Machine-learning estimates, not calculations

Crystal  Space group  Case  Functional  Remark  Result
HfO2  Pca21  In on Hf's site next to interstitial C  surrogate HSE06  -  binding energy (energy released on pairing) for n-type limit, EF = Ec 0.29 eV
BN  F-43m  C-F pair (CB–FN)  ML-predicted HSE06  shallow levels aren't counted  charge-state transition level (+/0) referenced to the VBM 4.29 eV
3C-SiC  -  vacancy-assisted diffusion of substitutional N on C sites, triply positive  ML-predicted r2SCAN  -  migration barrier 4.76 eV
wurtzite AlN  P6_3mc  Al-site C next to an interstitial vanadium atom  surrogate HSE06  -  binding energy (energy released on pairing) for p-type limit, EF = Ev 0.11 eV
β-Ga2O3  C2/m  Hf-Cl pair (Hf_{Ga}–Cl_{i})  ML-HSE06  -  binding energy (energy released on pairing) for n-type limit, EF = Ec 0.93 eV
wurtzite GaN  -  migration of the Cl interstitial, triply positive  ML-predicted r2SCAN  -  migration barrier 1.39 eV
alpha-quartz SiO2  P3221  Be on Si's site next to interstitial C  ML-predicted HSE06  shallow levels aren't counted  charge-state transition level (−/2−) referenced to the VBM 6.64 eV
3C-GaP  -  Re-O pair (Re_{Ga}–O_{i})  ML-predicted HSE06  -  binding energy (energy released on pairing) for n-type limit, EF = Ec 0.27 eV
α-Al2O3  R-3c  Fe on Al's site next to Re on Al's site  surrogate HSE06  -  binding energy (energy released on pairing) for (Fe_{Al}–Re_{Al}) (q = +3) formed from Fe_{Al} (q = 0) + Re_{Al} (q = +3) 0.1 eV
2H-WS2  P63/mmc  B on W's site next to O on S's site  ML-predicted HSE06  -  binding energy (energy released on pairing) for (B_{W}–O_{S}) (q = -1) formed from B_{W} (q = -1) + O_{S} (q = 0) 0.11 eV
bixbyite In2O3  Ia-3  Cd-Ti pair (CdIn–TiIn)  surrogate HSE06  -  binding energy (energy released on pairing) for neutral defects 2.43 eV
ZnGaInO4  P2/m  Si-Li pair (Si_{In}–Li_{i}), compositionally ordered alloy  estimated HSE06  -  binding energy (energy released on pairing) for neutral defects -0.04 eV
diamond (C)  -  B-Fe pair (B_{C}–Fe_{i})  ML-HSE06  -  binding energy (energy released on pairing) for n-type limit, EF = Ec -0.04 eV
hexagonal La2O3  P-3m1  Ge on La's site next to Na on La's site  ML-predicted HSE06  -  binding energy (energy released on pairing) for (Ge_{La}–Na_{La}) (q = +1) formed from Ge_{La} (q = +1) + Na_{La} (q = 0) 0.61 eV
rutile GeO2  -  migration of the vanadium interstitial, net charge +5  ML-r2SCAN  -  migration barrier 0.83 eV
cubic Y2O3  Ia-3  Ta on Y's site next to interstitial Be  estimated HSE06  -  binding energy (energy released on pairing) for (Ta_{Y}–Be_{i}) (q = +4) formed from Ta_{Y} (q = +2) + Be_{i} (q = +2) -0.79 eV
zircon-type HfSiO4  -  Ag-Mn pair (Ag_{Si}–Mn_{i})  ML-HSE06  -  binding energy (energy released on pairing) for EF = Ev + Eg/2 2.94 eV
Cu2O  Pn-3m  F on O's site next to Si on O's site  ML-estimated HSE06  -  binding energy (energy released on pairing) for (F_{O}–Si_{O}) (q = 0) formed from F_{O} (q = 0) + Si_{O} (q = 0) 0.26 eV
zinc-blende GaAs  -  Sc-Y pair (ScGa–YGa)  ML-estimated HSE06  -  binding energy (energy released on pairing) for (Sc_{Ga}–Y_{Ga}) (q = 0) formed from Sc_{Ga} (q = 0) + Y_{Ga} (q = 0) -0.01 eV
ordered Hf0.5Zr0.5O2  Pc  K-F pair (K_{Hf}–F_{i}), compositionally ordered alloy  ML-HSE06  -  binding energy (energy released on pairing) for neutral defects 1.65 eV
wurtzite ZnO  -  Ba-Cl pair (BaZn–ClO)  ML-estimated HSE06  -  binding energy (energy released on pairing) for p-type limit, EF = Ev 0.03 eV
zinc-blende BAs  -  migration of the Ru interstitial, net charge 0  ML-predicted r2SCAN  -  migration barrier 1.76 eV
ZnTe  F-43m  C-vacancy pair (CTe–VTe)  estimated HSE06  -  binding energy (energy released on pairing) for p-type limit, EF = Ev 0.62 eV
bcc Nb  -  migration of the F interstitial  ML-estimated r2SCAN  -  migration barrier 0.61 eV
monoclinic ZrO2  P2_1/c  Mo-Nb pair (MoZr–NbZr)  ML-HSE06  -  binding energy (energy released on pairing) for (Mo_{Zr}–Nb_{Zr}) (q = +2) formed from Mo_{Zr} (q = +1) + Nb_{Zr} (q = +1) -0.1 eV
molybdenite (MoS2)  P6_3/mmc  Cu-Ge pair (CuMo–GeMo)  ML-estimated HSE06  -  binding energy (energy released on pairing) for neutral defects 0.32 eV
Si3N4  P63/m  vanadium migration by the interstitial mechanism, β-phase, charge +3  estimated r2SCAN  -  migration barrier 0.74 eV
zinc-blende Si0.5Ge0.5  -  B-P pair (BGe–PGe), compositionally ordered alloy  ML-HSE06  -  binding energy (energy released on pairing) for EF = Ev + Eg/2 0.2 eV
diamond cubic Si  Fd-3m  Li on Si's site next to Pd on Si's site  estimated HSE06  -  binding energy (energy released on pairing) for neutral defects 2.23 eV
CaF2  Fm-3m  S-Sn pair (SF–SnCa)  surrogate HSE06  -  binding energy (energy released on pairing) for (S_{F}–Sn_{Ca}) (q = -3) formed from S_{F} (q = -1) + Sn_{Ca} (q = -2) 0.21 eV
bixbyite Sc2O3  -  migration of the Pt interstitial, singly positive  surrogate r2SCAN  -  migration barrier 1.47 eV
B1 MgO  -  Ti-Y pair (TiMg–YMg)  ML-estimated HSE06  shallow levels aren't counted  charge-state transition level (+/0) referenced to the VBM 6.2 eV